Task: estimate the ML-DFT-r2SCAN result for melt-quenched amorphous (HfO₂)₀.₇₆₈(Y₂O₃)₀.₀₈₁(SiO₂)₀.₁₅₁ (remark: a learned potential made the glass).
Answer: static dielectric constant 17

Q: What does ML-DFT-r2SCAN give for melt-quenched amorphous (SnO₂)₀.₅₉₂(Bi₂O₃)₀.₂₅₄(In₂O₃)₀.₁₅₅ (remark: a learned potential made the glass)?
A: The static dielectric constant is 19.

Task: estimate the ML-DFT-r2SCAN result for melt-quenched amorphous (SiO₂)₀.₇₇₈(La₂O₃)₀.₀₈₁(ZrO₂)₀.₁₄₁ (remark: a learned potential made the glass).
Answer: static dielectric constant 8

Task: estimate the ML-DFT-r2SCAN result for melt-quenched amorphous Nb₀.₇₂Si₀.₂B₀.₀₈O₁.₂₅₈N₀.₇₀₈ (remark: a learned potential made the glass).
Answer: static dielectric constant 21

Q: What does ML-DFT-r2SCAN give for melt-quenched amorphous (GeO₂)₀.₄₅(ZrO₂)₀.₄(HfO₂)₀.₁₅ (remark: a learned potential made the glass)?
A: The static dielectric constant is 14.

Q: What does ML-DFT-r2SCAN give for melt-quenched amorphous Ge₃₅Sb₁₇Te₁₃Se₃₅ (at.%) (remark: a learned potential made the glass)?
A: The static dielectric constant is 26.

Task: estimate the ML-DFT-r2SCAN result for amorphous W70Ir30 oxide (remark: a learned potential made the glass).
Answer: static dielectric constant 12

Q: What does ML-DFT-r2SCAN give for melt-quenched amorphous (HfO₂)₀.₆₇₈(La₂O₃)₀.₀₉₃(MgO)₀.₁₃₁(SrO)₀.₀₉₈ (remark: a learned potential made the glass)?
A: The static dielectric constant is 19.

Task: estimate the ML-DFT-r2SCAN result for melt-quenched amorphous Al₀.₇₃B₀.₂₁Si₀.₀₆O₁.₃₇₅N₀.₁₀₃ (remark: a learned potential made the glass).
Answer: static dielectric constant 7.4

Q: What does ML-DFT-r2SCAN give for melt-quenched amorphous (ZrO₂)₀.₅₂(SiO₂)₀.₄₈ (remark: a learned potential made the glass)?
A: The static dielectric constant is 11.

Q: What does ML-DFT-r2SCAN give for amorphous Bi39Nb32Si29 oxide (remark: a learned potential made the glass)?
A: The static dielectric constant is 18.

Task: estimate the ML-DFT-r2SCAN result for melt-quenched amorphous (HfO₂)₀.₇₆₅(Sc₂O₃)₀.₁₄₈(Y₂O₃)₀.₀₈₆ (remark: a learned potential made the glass).
Answer: static dielectric constant 20